Machine-learning estimates for materials that may not exist (not simulated directly).

Task: estimate the ML-DFT-r2SCAN result for Co35Fe39P26 glass (remark: a learned potential made the glass).
Answer: formation energy -0.17 eV/atom

Q: What does ML-r²SCAN+rVV10 with HSE06 band edges give for N_Te in cubic Cu3NbTe4 (space group P-43m, cubic) (Δμ at the growth limit of lowest defect ΔH_f) (remark: further charges may be stable)?
A: The formation energy with Fermi level in mid gap is 2.19 eV.

Task: estimate the ML-PBE0 result for KLi8HfSbO9 (space group C2/c).
Answer: static permittivity 11.3

Task: estimate the ML-r²SCAN+rVV10 result for monoclinic Rb2KScBr6 (space group P21/c, monoclinic).
Answer: hole mass 12.1 m_e